Machine-learning estimates, not calculations

Formula	Method	Remark	Result
P63/mmc CuS(0001) on R-3m Ca2Pt3O8(0001)	surrogate r²SCAN+rVV10	this method failed a lab check: work of separation	work per unit area to separate the interface into two free surfaces 1.2 J/m²
P-3m1 Ag2F(01-11)/Pnma P2O5(100)	surrogate r²SCAN+rVV10	this method failed a lab check: work of separation	work per unit area to separate the interface into two free surfaces 0.3 J/m²
Fd-3m Co3O4(100) on I4/mmm Sr3Ti2O7(001)	surrogate r²SCAN+rVV10	-	work per unit area to separate the interface into two free surfaces 2.2 J/m²
R-3m Ba2NF(0001) on P63mc CdS(0001)A	surrogate r²SCAN+rVV10	-	work per unit area to separate the interface into two free surfaces 0.9 J/m²
Pm-3m SrTl(111) on P3121 BaZnO2(10-10)	surrogate r²SCAN+rVV10	this method failed a lab check: work of separation	work per unit area to separate the interface into two free surfaces 1.7 J/m²
Pm-3n W(111) on P4/nmm ZrSiSe(001)	surrogate r²SCAN+rVV10	-	work per unit area to separate the interface into two free surfaces 2 J/m²
P21/m Ta2Se3(10-1)/P63/mmc PdTe(10-10)	surrogate r²SCAN+rVV10	-	work per unit area to separate the interface into two free surfaces 0.5 J/m²
R-3m RbPrSe2(10-11)/F-43m BeTe(110)	surrogate r²SCAN+rVV10	-	work per unit area to separate the interface into two free surfaces 0.2 J/m²
interface between Sr(111) and Si-terminated A15-structured Mo3Si(110)	surrogate r²SCAN+rVV10	this method has passed no lab check, and failed one on pairs that react	reversible work per unit area to separate the interface into two free surfaces 2 J/m²
Fm-3m InTe(111)/R-3m MoB2(10-14)	surrogate r²SCAN+rVV10	-	work per unit area to separate the interface into two free surfaces 1.4 J/m²
Ccce AuSn4(010) on I4/mmm Ba2SnO4(001)	surrogate r²SCAN+rVV10	this method failed a lab check: work of separation	work per unit area to separate the interface into two free surfaces 0.6 J/m²
P63/mmc Ti(10-11) on P21/c Ca3WO6(10-1)	surrogate r²SCAN+rVV10	this method failed a lab check: work of separation	work per unit area to separate the interface into two free surfaces 3.1 J/m²
I222 Ag2BaSnSe4(001)/Fm-3m SrO(100)	surrogate r²SCAN+rVV10	-	work per unit area to separate the interface into two free surfaces 0.4 J/m²
P4/mmm TiAl(101) on Fm-3m ThO2(110)	surrogate r²SCAN+rVV10	this method failed a lab check: work of separation	work per unit area to separate the interface into two free surfaces 1.2 J/m²
Im-3m Cr(111)/R-3m RbPrSe2(0001)	surrogate r²SCAN+rVV10	this method failed a lab check: work of separation	work per unit area to separate the interface into two free surfaces 0.4 J/m²
Ama2 Sr2GeSe4(010) on Ama2 Sr2SnS4(010)	surrogate r²SCAN+rVV10	-	work per unit area to separate the interface into two free surfaces 1.1 J/m²